Surrogate-model predictions.

At the ML-r2SCAN with HSE06 band edges level, the O_Sb defect in Ti2Ni2GaSb (I-42d) (Δμ at the growth limit of lowest defect ΔHf) (remark: further charges may be stable) shows a formation energy with Fermi level at valence band top (charge +1) of 5.1 eV.
According to ML-r2SCAN with HSE06 band edges, the H_i defect in AgAlSeS (Cc) (Δμ at the growth limit of lowest defect ΔHf) (remark: further charges may be stable) has a formation energy with Fermi level at valence band top (charge +1) of 0.4 eV.
According to ML-r2SCAN+rVV10 with HSE06 band edges, the H_i defect in Ba2TiS4 (P2_1/m) (Δμ at the growth limit of lowest defect ΔHf) (remark: further charges may be stable) has a formation energy with Fermi level at valence band top (charge +1) of -0.2 eV.
At the ML-r2SCAN with HSE06 band edges level, the P_Si defect in GeSi3O8 (P3_221) (Δμ at the growth limit of lowest defect ΔHf) (remark: further charges may be stable) shows a formation energy with Fermi level at valence band top (charge +1) of -3.3 eV.
At the ML-r2SCAN with HSE06 band edges level, the H_i defect in MnP4 (P-1) (Δμ at the growth limit of lowest defect ΔHf) (remark: further charges may be stable) shows a formation energy with Fermi level at valence band top (charge +1) of 0.7 eV.
According to ML-r2SCAN with HSE06 band edges, the Cs_Ba defect in Ba3MgNb2S9 (P-3m1) (Δμ at the growth limit of lowest defect ΔHf) (remark: further charges may be stable) has a formation energy with Fermi level at valence band top (charge +1) of 1.1 eV.
At the ML-r2SCAN with HSE06 band edges level, the Zn_Ga defect in GaAl3O6 (P-1) (Δμ at the growth limit of lowest defect ΔHf) (remark: further charges may be stable) shows a formation energy with Fermi level at valence band top (charge +1) of 2.0 eV.
At the ML-r2SCAN with HSE06 band edges level, N on O's site in Na3NbO4 (I-43m) (in the growth that favours it most) (remark: further charges may be stable) shows a formation energy with Fermi level at valence band top (charge +1) of 0.6 eV.